Estimates, from a fitted model

Columns: ML-estimated melting temperature T_m [kelvin]; ML-estimated Debye temperature Θ_D [K]
Sr₂ZrO₄ is 2560 490
PbAs₂ is 875 180
CuGaS₀.₂₉O₁.₇₁ is 1546 390
LaNd3Al6O15 is 1982 580
LaCr4Ga is 1426 320
K₄HfSe₄ is 1127 150
Mg₃Fe₆Os₂Te₄ is 1386 230
Rb1.56Cs0.44TeBr6 is 932 130
Pr₂₆In₉Rh₈ (P4/mbm, tetragonal) is 1086 180
GaRh₂ is 1598 330
Ca3Re0.1W0.9O6 is 2402 460
Sm₂₆In₉Ni₈ is 1101 200
Mg₅CdSe₆ is 1538 240
MnTe₃Bi₂S is 923 160
Sm₂₆Sn₉Ru₈ is 1323 200
PBe₁₃ is 1779 1100
Li₃V₂PO₉ is 995 500
I₂O (P2₁/c, monoclinic) is 472 140
Eu₂S₁₇ is 635 200
CsLi2GeO4 is 1378 360
Os₂O₇ is 430 180
Ag₂CdSiS₄ is 1206 230
Dy₂₆Ir₈In₉ is 1424 200
Sb₂Ge is 802 210